{"compound": "monoclinic H10Ge2C2", "space_group": "Pc", "method": "ML-r2SCAN", "r2SCAN gap without the coupling [eV]": 4.24}
{"compound": "orthorhombic Pd2MgLa", "space_group": "Pmmn", "method": "ML-r2SCAN", "elastic constant (C44) [GPa]": 23.7}
{"compound": "monoclinic AsGe4TeS2", "space_group": "P2/m", "method": "ML-r2SCAN+rVV10", "interband ε2 (2 eV)": 42.8}
{"compound": "InP/CdTe0.0625S0.9375, coherently strained to (001)-oriented InAs", "method": "ML-HSE06 with spin–orbit coupling", "predicted second layer's gap [eV]": 1.60}